## Na6TaAlW6O24 (R-3), (0001) facet
ML-RPBE results
adsorption energy of Cl by RPBE: -0.72 eV